Estimates from a network trained on simulations for possibly hypothetical materials (not first-principles results).

crystal & method & remark & electron barrier [eV] \\
\hline
film of TaRu(101) [P4/mmm] on CaZnF$_{4}$(112) [I4$_{1}$/a] & ML-r2SCAN+rVV10 with HSE06 band edges & this method failed a lab check & 1.69 \\
Cmcm CrB(010) on R-3c NdGaO3(01-12), fit 2 & ML-r2SCAN+rVV10 with HSE06 band edges & this method failed a lab check; 4f levels left out & 2.33 \\